a-SiO2/(Ge,Nb)O_x/a-HfO2 (Ge:Nb = 75:25 in the interlayer) by ML-r²SCAN (remark: a learned potential made the glass; this method failed a lab check; the HfO2 is largely crystalline) -> Vth change -0.10 V
a-SiO2/(Sr,Ce)O_x/a-HfO2 (Sr:Ce = 75:25 in the interlayer) by ML-r²SCAN (remark: a learned potential made the glass; this method failed a lab check; the HfO2 is largely crystalline) -> Vth change -0.91 V
a-SiO2/(In,Lu)O_x/a-HfO2 (In:Lu = 50:50 in the interlayer) by ML-r²SCAN (remark: a learned potential made the glass; this method failed a lab check; the HfO2 is largely crystalline) -> Vth change -0.17 V
a-SiO2/(Mg,Tm)O_x/a-HfO2 (Mg:Tm = 50:50 in the interlayer) by ML-r²SCAN (remark: a learned potential made the glass; this method failed a lab check; the HfO2 is largely crystalline) -> Vth change -0.29 V
amorphous SiO2/HfO2 with an oxide layer of 75% Pr and 25% Be by ML-r²SCAN (remark: a learned potential made the glass; this method failed a lab check; the HfO2 is largely crystalline) -> Vth change -0.49 V
a-SiO2/(Nd,Pm)O_x/a-HfO2 (Nd:Pm = 75:25 in the interlayer) by ML-r²SCAN (remark: a learned potential made the glass; this method failed a lab check; the HfO2 is largely crystalline) -> Vth change -0.57 V
a-SiO2/(Ca,Dy)O_x/a-HfO2 (Ca:Dy = 50:50 in the interlayer) by ML-r²SCAN (remark: a learned potential made the glass; this method failed a lab check; the HfO2 is largely crystalline) -> Vth change -0.66 V
a-SiO2/(Po,Ta)O_x/a-HfO2 (Po:Ta = 50:50 in the interlayer) by ML-r²SCAN (remark: a learned potential made the glass; this method failed a lab check; the HfO2 is largely crystalline) -> Vth change -0.80 V